Estimates, from a fitted model

For each compound: ML-estimated longitudinal sound velocity [km s⁻¹]; ML-estimated Young's modulus [GPa]
Ba0.42Ni4Sb8.09Sn3.91 4.20 109
GdCl2.92F0.08 3.71 43.4
ZnIr 4.60 225
In4S3 (indium sulfide) 3.47 49.6
Eu2NiSn2 3.39 71